Q: What does ML-r2SCAN give for the (301) facet of NiSrB (space group Pnma, no. 62)?
A: The surface energy σ is 0.72 J/m^2.

Q: What does ML-r2SCAN+rVV10 give for the (21-30) facet of Ta2Se3S (space group P-6m2, no. 187)?
A: The surface energy σ is 0.82 J/m^2.

Q: What does ML-r2SCAN give for NaSbN2 (space group I-42d, no. 122)?
A: The hole effective mass is 1.61 m_e.

Q: What does ML-HSE06 + spin-orbit coupling give for In0.1875Al0.8125As/Cd0.75Mg0.25Se0.3125Te0.6875 on InP(001) (remark: this method failed a lab check)?
A: The conduction band offset ΔE_c (positive if lower in In0.1875Al0.8125As) is -0.26 eV.

Task: estimate the ML-r2SCAN result for the amorphous SiO2/HfO2 interface modified by an oxide layer of 50 at.% Sn and 50 at.% Te on a cation basis (remark: a learned potential made the glass; this method failed a lab check; the HfO2 is largely crystalline).
Answer: V_th shift -0.415 V

Q: What does ML-HSE06 give for amorphous silicon yttrium oxynitride (Si0.67Y0.33O1.404N0.288) (remark: a learned potential made the glass)?
A: The predicted E_g (with band tails) is 4.83 eV.

Q: What does ML-r2SCAN+rVV10 with HSE06 band edges give for the HfN(100)/ML TiS3 junction (remark: this method failed a lab check)?
A: The n-type SBH is 0.07 eV.

Task: estimate the ML-r2SCAN result for Pd8Bi2As (space group C2/m, no. 12).
Answer: plasma frequency 3.95 eV

Q: What does ML-r2SCAN+rVV10 give for the TaSe2/ML arsenene junction?
A: The unrelaxed work of separation W_sep is 0.29 J/m^2.

Task: estimate the ML-r2SCAN result for CsAsF6 (space group R-3, no. 148).
Answer: m_e* 0.87 m_e

Task: estimate the ML-DD-r2SCANH with spin-orbit coupling result for Ta2O3Cl4 (space group C2/c, no. 15).
Answer: predicted band gap 5.08 eV

Task: estimate the ML model of a dielectric-dependent hybrid + spin-orbit coupling result for the AgNbO3/KNbO3 interface grown on SrHfO3(001) (remark: this method failed a lab check).
Answer: valence band offset ΔE_v (positive if lower in KNbO3) 0.46 eV

Q: What does ML-HSE06 give for SiAsS (space group C2/m, no. 12)?
A: The ε_∞ is 6.62.

Task: estimate the ML-r2SCAN+rVV10 result for Ti2Te5 (space group P6_3/mmc, no. 194).
Answer: ΔH_f -0.62 eV per atom

Task: estimate the ML-r2SCAN+rVV10 with HSE06 band edges result for the HfN(100)/ML PtS2 junction (remark: this method failed a lab check).
Answer: n-type SBH 1.04 eV

Task: estimate the ML-r2SCAN+rVV10 with HSE06 band edges result for I4/mmm In(110) on R-3m NaTlO2(10-14) (remark: this method failed a lab check).
Answer: n-type SBH -0.51 eV